Values estimated by a neural network for real and hypothetical materials (not first-principles results)

| Formula | Space group | Functional | Result |
|---|---|---|---|
| potassium zinc antimonide (K4ZnSb2) | R-3m | ML-r²SCAN and r²SCAN+rVV10 | ionic part of the relative permittivity 2.8 |
| Ta-Ti-Co-Ru compound Ta2Ti4CoRu | P2/c | ML-DFT (r2SCAN) | minimum plasma frequency 2.7 eV |
| cobalt gold silicide (CoAuSi) | Pmc2_1 | ML-DFT (r2SCAN) | maximum on-site magnetic moment 0.8 Bohr magnetons |
| La-Ir-Ta compound La2Ir5Ta4 | Fmmm | ML-DFT (r2SCAN) | α_s (opaque sample) 45 % |
| tin vanadium fluoride (SnVF4) | Cmmm | ML-r²SCAN+U | magnon band width 5 meV |
| Ti-Zr-Co compound Ti3Zr2Co2 | C2/m | ML-DFT (r2SCAN) | d ln M/d ln V 5.5 |
| BaNa2O2 | I41/amd | ML-DFT (r2SCAN) | α_e 9 Å³ per formula unit |
| C10H8N2O4S | C2/c | ML-r²SCAN+rVV10 | CB1–CB2 separation 0.0 eV |
| magnesium zirconium oxide (Mg2ZrO4) | P4_2 | ML-DFT (r2SCAN) | m_h* along c 6 m_e |
| Ca-Zn-Al compound CaZnAl | Pbcm | ML-DFT (r2SCAN) | daylight transmittance of a 10 nm film 22 % |
| BaCaZn14Cu6Si2 | Immm | ML-DFT (r2SCAN) | imaginary part of the dielectric constant due to interband transitions at 2 eV 22 |
| BiRu3S6 | P2 | ML-r²SCAN+rVV10 | vibrational Helmholtz free energy at 100 K 45 meV atom⁻¹ |
| LiSc(IO3)4 | P-1 | ML-r²SCAN+rVV10 and r²SCAN | hole Fröhlich parameter α_h 5 |
| Ba-Y-Al compound BaY3Al8 | P3m1 | ML-DFT (r2SCAN) | imaginary part of the dielectric constant due to interband transitions at 1.5 eV 24 |
| K3RbH2Br2 | R-3m | ML-r²SCAN+rVV10 | energy offset between the first and second valence bands 0.04 eV |
| yttrium hafnium hydride (Y3HfH8) | Pm-3m | ML-DFT (r2SCAN) | cohesive energy per atom 3.8 eV per atom |